A fitted model's guesses (not first-principles results)

Within ML-r2SCAN, a (101)-oriented surface of tetragonal Sr₄V₉Mo₂Rh₃N₉ in P4/mmm is found to have an electron work function of 3.19 eV. Within ML-r2SCAN, quasi-harmonic to first order, Pr2AsNbO8 in C2 is found to have an average linear CTE at 300 K (r2SCAN) of 9.3 ×10⁻⁶ K⁻¹. Within ML-r2SCAN+rVV10, tetragonal Al₁₅Bi₄Mg₅GeSe₁₅ in P4/mmm is found to have a bulk modulus B of 51.3 GPa. tetragonal Y₃Al₃Si₅Ni₂Se₆ in P4̄2m was studied in ML-r2SCAN, where its unscreened plasma frequency equals 2.21 eV. Within ML-r2SCAN+rVV10, monolayer SnS2 on HfN(100) is found to have an unrelaxed separation energy per unit area of 3.77 J m-2. The F vacancy in monoclinic Tb(SO₃)F in P2₁/m was studied in ML-HSE06 (remark: further charges may be stable; 4f levels left out), where its charge-state transition level (0/-1) referenced to the VBM equals 5.65 eV. Within ML-PBEsol, a (112)-oriented surface of tetragonal MnScHf₂N₄ in P4/mmm is found to have an electron work function of 2.77 eV. Within ML-PBEsol + SOC, orthorhombic BaScFe₂SnAt₃ in Fmmm is found to have an electrical resistivity at 300 K of 137 uOhm cm. Within ML-HSE06, tetragonal BaCuFeO₃ in I4/mmm is found to have a predicted band gap of 2.62 eV. Within ML-r2SCAN, orthorhombic CsKCdH₄ in Cmcm is found to have an electron effective mass of 0.58 m₀. hexagonal K₇UFe₂F₁₉ in P6̄m2 was studied in ML-HSE06, where its predicted band gap equals 3.90 eV. The Au_Cr–Cr_Au double antisite in tetragonal CrPd₂Au in P4/mmm (charge: 0) was studied in ML-r2SCAN, where its formation energy of a close antisite pair equals 0.17 eV. tetragonal Ca₂PdSb₃Ge₄ in P4̄m2 was studied in ML-r2SCAN, where its shear modulus G equals 10.5 GPa. monoclinic Nb₂S₅ in P2 was studied in ML-r2SCAN+rVV10, where its predicted band gap equals 0.41 eV. Within ML-r2SCAN, AlAu on a-Al₂O₃, interfacial oxygen 7 nm⁻² (remark: a learned potential made the glass; this method failed a lab check) is found to have an effective metal work function of 4.46 eV. Within ML-r2SCAN, Sb in dilute solid solution in tetragonal titanium in I4/mmm is found to have a solution enthalpy referenced to the pure solute element of -1.52 eV.